Surrogate-model predictions

- tetragonal WSi2(001)/cubic Co2MnGa(100) interface: ML-estimated r2SCAN+rVV10 work of separation 4.62 J/m²
- orthorhombic TiSi(001)/chalcopyrite AgGaTe2(103) interface: ML-estimated r2SCAN+rVV10 (remark: this method failed a lab check: work of separation) work of separation 1.3 J/m²
- cubic CuI(110)/orthorhombic Pb2OClF(010) interface: ML-estimated r2SCAN+rVV10 work of separation 0.21 J/m²
- P-3m1 TiSe2(0001) on F-43m ZnTe(100): ML-estimated r2SCAN+rVV10 (remark: this method failed a lab check: work of separation) work of separation 0.35 J/m²
- P63/mmc Sr(0001) on P-31c Ti6O(0001): ML-estimated r2SCAN+rVV10 work of separation 1.83 J/m²
- hexagonal YCu5(10-10)/rhombohedral Ti2O3(01-12) interface: ML-estimated r2SCAN+rVV10 work of separation 1.99 J/m²
- tetragonal Ti5Si4(100)/cubic CaTe(100) interface: ML-estimated r2SCAN+rVV10 (remark: this method failed a lab check: work of separation) work of separation 1.09 J/m²
- scheelite-structured SrMoO4(112)/K(110) interface: ML-estimated r2SCAN+rVV10 (remark: this method failed a lab check: a work of adhesion's change between two substrates) work of separation 0.64 J/m²
- hcp Lu(0001)/Chevrel-phase Mo3Te4(10-11) interface: ML-estimated r2SCAN+rVV10 work of separation 2.38 J/m²
- PbFCl-type LaSF(101)/orthorhombic Sr3P4(110) interface: ML-estimated r2SCAN+rVV10 work of separation 0.99 J/m²
- tetragonal Pd4Se(110)/orthorhombic Ti6Ge5(010) interface: ML-estimated r2SCAN+rVV10 work of separation 4.09 J/m²
- cubic LaZn(110)/tetragonal Sn(100) interface: ML-estimated r2SCAN+rVV10 work of separation 1.84 J/m²
- I4/mmm TiAl3(001) on Cmme Pb2OClF(010): ML-estimated r2SCAN+rVV10 (remark: this method failed a lab check: work of separation) work of separation 0.69 J/m²
- P213 RhSi(111) on P6/mmm YB2(10-10): ML-estimated r2SCAN+rVV10 work of separation 4.79 J/m²
- δ-MoN-structured MoN(0001)/CuZn(110) interface: ML-estimated r2SCAN+rVV10 (remark: this method has passed no lab check, and failed one on pairs that react) work of separation 2.37 J/m²
- tetragonal TiSb2(112)/cubic LaRu2(111) interface: ML-estimated r2SCAN+rVV10 work of separation 2.82 J/m²